Approximate values from a learned model for known or invented materials

Pd2Zn10Y10La (R3m, #160); ML-r²SCAN; predicted band gap: 0.00 eV
Ti2SnO6 (Pbcn), at 300 K; ML-r²SCAN+rVV10; phonon thermal conductivity of the isotopically pure crystal: 6.6 W/m-K